Surrogate-model predictions

MoO2 (100) (P4_2/mnm)/LaCu2 (0001) (P6/mmm)
functional: ML-estimated r2SCAN+rVV10
work of interfacial separation: 2.54 J/m²

NdPt2 (111) (Fd-3m)/Al2O3 (0001) (R-3c)
functional: ML-estimated r2SCAN+rVV10
remark: this method failed a lab check: work of separation
work of interfacial separation: 2.4 J/m²

R-3m CuGaO2(01-12) on P-3m1 SrZn2As2(10-11)
functional: ML-estimated r2SCAN+rVV10
work of interfacial separation: 0.61 J/m²

Ti(0001) on Sn-ended CaSnO3(010) (orthorhombic perovskite structure)
functional: ML-estimated r2SCAN+rVV10
remark: this method failed a lab check: a work of adhesion's change between two substrates
work of separation (WoS): 5.39 J/m²

VIr3 (100) (Pm-3m)/TiB2 (10-12) (P6/mmm)
functional: ML-estimated r2SCAN+rVV10
work of interfacial separation: 5.45 J/m²

W2C (010) (Pbcn)/SiO2 (10-10) (P3_221)
functional: ML-estimated r2SCAN+rVV10
remark: this method failed a lab check: work of separation
work of interfacial separation: 3.74 J/m²

FeBO3 (10-11) (R-3c)/Li3Sb (110) (Fm-3m)
functional: ML-estimated r2SCAN+rVV10
work of interfacial separation: 1.82 J/m²

CeO2 (111) (Fm-3m)/BeS (110) (F-43m)
functional: ML-estimated r2SCAN+rVV10
work of interfacial separation: 1.24 J/m²

Fd-3m LuRh2(111) on Fd-3m Si(100)
functional: ML-estimated r2SCAN+rVV10
remark: this method failed a lab check: work of separation
work of interfacial separation: 3.94 J/m²

Au (001) on a B-terminated rhombohedral MoB2-structured MoB2 (0001) substrate
functional: ML-estimated r2SCAN+rVV10
remark: this method has passed no lab check, and failed one on pairs that react
work of separation (WoS): 2.44 J/m²

Ir (110) (Fm-3m)/V (110) (Im-3m)
functional: ML-estimated r2SCAN+rVV10
work of interfacial separation: 6.66 J/m²

BaS (100) (Fm-3m)/CdSe (10-10) (P6_3mc)
functional: ML-estimated r2SCAN+rVV10
work of interfacial separation: 0.59 J/m²

Sr3SiO (100) (Pnma)/PbS (110) (Fm-3m)
functional: ML-estimated r2SCAN+rVV10
work of interfacial separation: 1.31 J/m²

Rh (001) on an antifluorite-structured Li2O (111) substrate
functional: ML-estimated r2SCAN+rVV10
remark: this method failed a lab check: a work of adhesion's change between two substrates
work of separation (WoS): 1.05 J/m²

Cu3Au(111) on LaGaO3(010) (orthorhombic perovskite structure)
functional: ML-estimated r2SCAN+rVV10
remark: this method failed a lab check: a work of adhesion's change between two substrates
work of separation (WoS): 1.69 J/m²

Ta (100) (Im-3m)/NiF2 (101) (P4_2/mnm)
functional: ML-estimated r2SCAN+rVV10
remark: this method failed a lab check: work of separation
work of interfacial separation: 1.63 J/m²